CdGa2Se4 [I-42m], neutral Se vacancy (V_Se), selenium-rich environment
functional: ML-r2SCAN+rVV10
defect formation enthalpy ΔH_f: 2.56 eV

a-(HfO2)0.901(Al2O3)0.055(Lu2O3)0.044
functional: ML-r2SCAN+rVV10
remark: a learned potential made the glass
density: 9.02 g cm⁻³

Sc5Ir3 [C2/m]
functional: ML-r²SCAN
modulus of rigidity (G): 37.6 GPa

a-W41Si22O5H32 (ρ = 2.376 g/cm³)
functional: ML-r2SCAN+rVV10
remark: a learned potential made the glass
formation energy: 0.14 eV atom⁻¹

Na2CdTeS [Ima2]
functional: ML-r2SCAN+rVV10
K_0: 29.1 GPa

Ce(001) on NbB(010) (CrB structure)
functional: ML-r2SCAN+rVV10
remark: this method failed a lab check
W_sep: 3.35 J m⁻²

La12Zn4Co7Pt12 [Im-3]
functional: ML-r²SCAN
predicted band gap: 0.00 eV

AlP/AlGaSb (56.25% Al) heterojunction on a (110) AlSb substrate
functional: ML-HSE06 + spin-orbit coupling
remark: this method failed a lab check
ΔE_c (Al0.5625Ga0.4375Sb relative to AlP): 1.07 eV

Ti3C2Cl2–ML Bi2Se3 interface
functional: ML-r2SCAN+rVV10
unrelaxed work of separation W_sep: 0.23 J m⁻²

a-Ag39Ga7Te54
functional: ML-r²SCAN
remark: a learned potential made the glass
zero-frequency dielectric constant: 25.0

amorphous Si0.9As0.1O1.76N0.2 on GaN
functional: ML-r2SCAN with hybrid band edges
remark: a learned potential made the glass; this method failed a lab check
ΔE_c (Si0.9As0.1O1.76N0.2 relative to GaN): 3.43 eV

Cu2SF [C2/m]
functional: ML-HSE
predicted band gap: 0.00 eV